Estimated by a model fitted to DFT

Q: What does estimated r2SCAN+rVV10 give for Fd-3m LiGa(100) on P42/ncm AuBr(001) (remark: this method failed a lab check: work of separation)?
A: The work of separation is 0.41 J/m².

Task: estimate the estimated r2SCAN+rVV10 result for P63/mmc Hf2S(0001) on I-42d AgAlSe2(101) (remark: this method failed a lab check: work of separation).
Answer: work of separation 2.55 J/m²

Q: What does estimated r2SCAN+rVV10 give for Ta$_3$Al$_2$C(110) on top of K$_3$AuO(110) (remark: this method failed a lab check: work of separation)?
A: The work of separation is 1.77 J/m².

Task: estimate the estimated r2SCAN+rVV10 result for Fd-3m LaNi2(100) on Im-3m K(100).
Answer: work of separation 0.75 J/m²

Task: estimate the estimated r2SCAN+rVV10 result for AuZn(100) on top of Ta$_3$B$_2$(100).
Answer: work of separation 3.8 J/m²

Q: What does estimated r2SCAN+rVV10 give for P3221 SiO2(01-11) on F-43m LiZnN(110)?
A: The work of separation is 1.43 J/m².

Q: What does estimated r2SCAN+rVV10 give for In(110) on top of LaNi$_2$(100)?
A: The work of separation is 2.36 J/m².

Q: What does estimated r2SCAN+rVV10 give for Sr$_3$GaN$_3$(0001) on top of CaF$_2$(111)?
A: The work of separation is 0.65 J/m².

Q: What does estimated r2SCAN+rVV10 give for SmRh(111) on top of VTc(111)?
A: The work of separation is 4.06 J/m².

Q: What does estimated r2SCAN+rVV10 give for PtGe$_2$(110) on top of Ba$_3$TiS$_5$(001) (remark: this method failed a lab check: work of separation)?
A: The work of separation is 0.95 J/m².

Q: What does estimated r2SCAN+rVV10 give for HfW$_2$(110) on top of BP(110) (remark: this method failed a lab check: work of separation)?
A: The work of separation is 4.29 J/m².

Task: estimate the estimated r2SCAN+rVV10 result for tetragonal PbTiO$_3$(100) on top of DyCl$_3$(001).
Answer: work of separation 0.32 J/m²

Task: estimate the estimated r2SCAN+rVV10 result for ScRh$_3$(110) on top of CaZnF$_4$(001) (remark: this method failed a lab check: work of separation).
Answer: work of separation 1.3 J/m²

Task: estimate the estimated r2SCAN+rVV10 result for VFeSb(100) on top of MgS(100).
Answer: work of separation 1.18 J/m²

Q: What does estimated r2SCAN+rVV10 give for Pm-3m TiRe(100) on P4/mbm Nb3B2(100)?
A: The work of separation is 5.85 J/m².

Task: estimate the estimated r2SCAN+rVV10 result for HoRh(100) on top of Ba$_2$SnO$_4$(001) (remark: this method failed a lab check: work of separation).
Answer: work of separation 1.21 J/m²

Task: estimate the estimated r2SCAN+rVV10 result for Ag$_2$F(01-11) on top of GdAlO$_3$(100) (remark: this method failed a lab check: work of separation).
Answer: work of separation 1.93 J/m²

Q: What does estimated r2SCAN+rVV10 give for SrMg(110) on top of Ba$_4$Ta$_2$O$_9$(0001) (remark: this method failed a lab check: work of separation)?
A: The work of separation is 0.93 J/m².

Task: estimate the estimated r2SCAN+rVV10 result for Fm-3m Ag(111) on Cmcm YGe(001).
Answer: work of separation 1.65 J/m²

Q: What does estimated r2SCAN+rVV10 give for Fm-3m Yb(111) on Pm-3m ScAl3(111)?
A: The work of separation is 1.96 J/m².

Task: estimate the estimated r2SCAN+rVV10 result for NiAs(10-10) on top of ScSi(001).
Answer: work of separation 1.95 J/m²

Q: What does estimated r2SCAN+rVV10 give for MgCu$_2$(111) on top of GaF$_3$(0001) (remark: this method failed a lab check: work of separation)?
A: The work of separation is 3.37 J/m².

Q: What does estimated r2SCAN+rVV10 give for Zr$_5$Al$_3$C(10-10) on top of TiSi$_2$(001) [Cmcm]?
A: The work of separation is 3 J/m².

Q: What does estimated r2SCAN+rVV10 give for Zr$_5$Si$_3$(0001) on top of Tc(0001)?
A: The work of separation is 4.26 J/m².